According to ML-r2SCAN+rVV10, Rb<sub>2</sub>CdBr<sub>2</sub>Cl<sub>2</sub> [I4/mmm, tetragonal] has an effective mass of electrons in the (001) plane of 0.43 m₀.
According to ML-r2SCAN+rVV10, KGaCd2Br6 [P3m1] has an effective mass of electrons in the (001) plane of 0.44 m₀.
At the ML-r²SCAN level, TlGa(BO<sub>3</sub>)<sub>2</sub> [R-3, rhombohedral] shows an effective mass of electrons in the (001) plane of 0.50 m₀.
According to ML-r2SCAN+rVV10, Cs<sub>2</sub>K<sub>2</sub>BeSb<sub>2</sub> [R-3m, rhombohedral] has an effective mass of electrons in the (001) plane of 0.287 m₀.
At the ML-r2SCAN+rVV10 level, K<sub>2</sub>Pb<sub>3</sub>(CO<sub>3</sub>)<sub>3</sub>F<sub>2</sub> [P6<sub>3</sub>/mmc, hexagonal] shows an effective mass of electrons in the (001) plane of 0.54 m₀.
According to ML-r2SCAN+U, RuSnGeO6 [P42nm] has an effective mass of electrons in the (001) plane of 5.0 m₀.
According to ML-r²SCAN, Gd<sub>2</sub>OF<sub>4</sub> [P4<sub>2</sub>/mnm, tetragonal] has an effective mass of electrons in the (001) plane of 26.3 m₀.
According to ML-r2SCAN+rVV10, ZrMo<sub>3</sub>Se<sub>8</sub> [P-6m2, hexagonal] has an effective mass of electrons in the (001) plane of 0.86 m₀.